Approximate values from a learned model for materials that may not exist (not calculations).

ML-r2SCAN+rVV10 run on AlTiSe₃(011) [P2₁2₁2₁, no. 19] finished: γ_surf = 0.5 J m⁻²
ML-r2SCAN+rVV10 with HSE06 band edges run on film of Zr₃Al₃C₅(0001) on BaTiF₆(11-20) (remark: this method failed a lab check) finished: electron barrier height = 0.6 eV
ML-r2SCAN+U+rVV10 run on Co5AlO12 [C2/m] finished: CBM effective mass = 5 m₀
ML-r2SCAN+rVV10 run on Li₂HgCl₄ [Imma, no. 74] finished: enthalpy of formation = -1.5 eV per atom
ML-PBEsol run on LiEr6S8 [Fm-3m] finished: bulk resistivity at room temperature = 21 μΩ·cm
ML-r2SCAN+rVV10 with HSE06 band edges run on film of Na(110) on InAs(111)A (remark: this method failed a lab check) finished: electron barrier height = -0.5 eV
ML-r2SCAN+rVV10 run on Cd(0001) deposited on LaB₆(111) (remark: this method failed a lab check) finished: interfacial cleavage energy = 0.9 J m⁻²
ML-r2SCAN run on K₂SrNb₂Si₄H₂O₁₆ [C2/c, no. 15] finished: hole effective mass mh* = 10 m₀
ML-r2SCAN and r2SCAN+rVV10 run on K₂Cd₆Se₄Br₂·2H₂O [P2₁/c, no. 14] finished: low-frequency dielectric constant = 9
ML-r2SCAN+rVV10 run on CsScP2Se2S5 [C2] finished: predicted band gap = 2.0 eV
ML-r2SCAN+rVV10 with HSE06 band edges run on MgO(100) with an InSb(110) overlayer finished: VBO (film relative to the substrate) = 2.0 eV
ML-r2SCAN run on YIn₂CrS₆ [R3, no. 146] finished: predicted band gap = 1.6 eV
ML-r2SCAN run on CaVO3 [P21/c] finished: enthalpy of formation = -3.0 eV per atom
ML-r2SCAN run on amorphous Ni32Co33Ta12Al23 (remark: a learned potential made the glass; the modulus is about 15% above a fully relaxed glass's) finished: modulus of elasticity in tension = 148 GPa
ML-r2SCAN run on Ti₅Zn₂Ga(114) [I4/mmm, no. 139] finished: γ_surf = 1.9 J m⁻²
ML-r2SCAN+rVV10 run on FePa2S6 [R3m], Fe and Pa on each other's sites, charge: 0 finished: swap energy ΔE_swap for two nearby atoms = 1.6 eV
ML-r2SCAN run on LaRhAgGe₂(111) [P4/nmm, no. 129] finished: γ_surf = 1.2 J m⁻²
ML-r2SCAN run on Sr₃CuAu₂In₃ [P-62m, no. 189] finished: ħω_p = 4.2 eV
ML-r2SCAN+rVV10 with HSE06 band edges run on Pt(111) deposited on YAlO₃(100) finished: electron barrier height = 4.1 eV
ML-r2SCAN run on YIrAl₄(001) [Pmma, no. 51] finished: γ_surf = 1.4 J m⁻²
ML-HSE06 run on Mg₄Ta₃Mn₂Fe₃O₁₈ [C2/c, no. 15] finished: predicted band gap = 2.4 eV
ML-r2SCAN+rVV10 run on ZrBe9Ag2P2S16 [P21/c], (11-2) surface finished: ionization potential (IP) = 5.8 eV
ML-r2SCAN+rVV10 run on C14H15ClO2Te [P-1] finished: CBM effective mass = 5 m₀
ML-r2SCAN run on CaAl₁₀Pd₃Pt [P2/m, no. 10] finished: predicted band gap = 0.0 eV